# Learned estimates of DFT results for materials that may not exist

Within ML-r2SCAN+U and HSE06, CrFe3Zn2O8 in R-3m is found to have an ε(0) of 13.4.
Within ML-r2SCAN and HSE06, SrSb2O4 in Pnma is found to have an ε(0) of 11.0.
Within ML-r²SCAN, AgBO2 in R-3m is found to have an ε(0) of 7.1.
Within ML-r²SCAN, Ta8Mg2O21 in C2/m is found to have an ε(0) of 29.5.
HgDy2S4 in Fd-3m was studied in ML-r2SCAN and r2SCAN+rVV10, where its ε(0) equals 18.2.
InAg2YS4 in Imma was studied in ML-r2SCAN and PBEsol+U, where its ε(0) equals 27.3.
Within ML-r²SCAN, TlKCl2O8 in P1 is found to have an ε(0) of 8.3.
Within ML-PBEsol+U, CrTa3P6Se24 in R3 is found to have an ε(0) of 11.4.
Within ML-r2SCAN, with HSE06's ε∞, Pd2Mo3O8 in P63mc is found to have an ε(0) of 12.4.
Within ML-r2SCAN and r2SCAN+rVV10, BiAgNaRb in C2/m is found to have an ε(0) of 12.9.
pyrochlore Pt2In2O7 was studied in ML-r²SCAN, where its ε(0) equals 13.9.
RhY3O6 in R-3 was studied in ML-r²SCAN, where its ε(0) equals 12.3.